Surrogate-model predictions

{"formula": "RuAl(100)/Cu₃TaTe₄(100) stack", "xc": "ML-predicted r²SCAN+rVV10", "remark": "this method failed a lab check: work of separation", "work of separation [J/m²]": 2.79}
{"formula": "YP(100)/Ca₂PI(101̄4) stack", "xc": "ML-predicted r²SCAN+rVV10", "remark": "this method failed a lab check: work of separation", "work of separation [J/m²]": 0.56}